compound  symmetry  method  reflectance below the gap
rhombohedral As1 O6 P1 Si1 Sn1  R-3  ML-r²SCAN and r²SCAN+rVV10  0.096
orthorhombic Li1 O7 S1 Ta2  Imm2  ML-HSE06  0.108
Ca3P4O13  P-1  ML-r2SCAN  0.0586
Sr3GeS4  Pmn21  ML-r²SCAN and r²SCAN+rVV10  0.153
orthorhombic Cd2 O3 Si1  Imm2  ML-HSE06  0.138
cubic Ni6 O8 Zr1  Fm-3m  ML-HSE06  0.133
orthorhombic Hf1 Mg2 O4  Imma  ML-HSE06  0.082
rhombohedral Ca2 Hf7 O16  R-3  ML-HSE06  0.112
K2TiO2Se  R-3m  ML-HSE06  0.096
monoclinic Ca2 K2 O6 W1  C2/m  ML-r²SCAN and HSE06  0.077
Nb2Ag12SbAsS16  C2  ML-HSE06  0.187
ScTaO4  C2/c  ML-HSE06  0.127
monoclinic Ba12 O6 S5 Sr8 Te9  P2/c  ML-HSE06  0.138
HfTi3Ag2O9  C2/m  ML-r2SCAN  0.170
monoclinic Co1 La1 Na1 O6 Se1  P2_1  ML-r²SCAN+U and HSE06  0.110
BaSrHfSe4  P21/m  ML-HSE06  0.150
trigonal S11 Sn2 Sr6 Zn3  P-3m1  ML-HSE06  0.165
Sn3GeS4  Pmn21  ML-HSE06  0.306
trigonal Al1 F6 Li1 Sr1  P321  ML-HSE06  0.0265
tetragonal Cl1 O3 Ra2 Y1  P4/nmm  ML-r²SCAN and HSE06  0.094
monoclinic Br1 Cs1 F1 H1  Pm  ML-r²SCAN and r²SCAN+rVV10  0.0450
orthorhombic H6 K1 N4 O4 P1 Ti2  Fdd2  ML-r²SCAN and r²SCAN+rVV10  0.092
triclinic ordered Mg0.75Zn0.25CO3  P1  ML-r2SCAN  0.0608
Ca2ZrO4  C2/m  ML-r2SCAN  0.093
Co3Cr4(PO4)6  P-1  ML-r²SCAN+U and HSE06  0.086
monoclinic ordered GdTa0.5Nb0.5O4  C2/c  ML-HSE06  0.124
monoclinic O1 P5  P2_1/m  ML-r2SCAN  0.225
triclinic Ag3 F16 Fr1 Sc3 Y1  P1  ML-HSE06  0.0437
rhombohedral F6 Ga1 Sb1  R-3  ML-r2SCAN  0.0546
triclinic Ag3 Al3 As6 Li2 Rb4  P1  ML-HSE06  0.211
tetragonal Ag1 Ga1 S4 Sn1  I-4  ML-HSE06  0.161
cubic O6 Sn1 Th2  Pa-3  ML-HSE06  0.121